Compound & Space group & Method & Width of hyperbolic range [eV] \\
\hline
Sc3Ag2Zn & P4/mmm & ML-r2SCAN & 0.000 \\
Y2Al4ZnSi3 & P-4m2 & ML-r2SCAN & 0.000 \\